Surrogate-model predictions

surrogate r2SCAN+rVV10 predicts that CrB-type TaB(001) on hexagonal Tm(0001) has a separation work of 3.76 J/m².

surrogate r2SCAN+rVV10 gives Pm-3m PbTiO3(100) on Ibam SiS2(110) a separation work of 0.37 J/m².

surrogate r2SCAN+rVV10 gives hexagonal Be(10-10) on tetragonal Sn(110) a separation work of 1.64 J/m².

surrogate r2SCAN+rVV10 predicts that fcc Pd(100) on hexagonal TaSi2(10-10) has a separation work of 4.51 J/m².

surrogate r2SCAN+rVV10 predicts that fcc Rh(111) on monoclinic Nb2Se(100) has a separation work of 3.36 J/m².

surrogate r2SCAN+rVV10 gives hexagonal YGa2(0001) on tetragonal CuAu(110) a separation work of 3.1 J/m².

surrogate r2SCAN+rVV10 predicts that a CuAu(101)/LiGaO2(010) stack (remark: this method failed a lab check: a work of adhesion's change between two substrates) has an ideal work of separation (W_sep) of 1.14 J/m².

surrogate r2SCAN+rVV10 gives cubic LaS(100) on hexagonal YCuO2(11-22) (remark: this method failed a lab check: work of separation) a separation work of 1.29 J/m².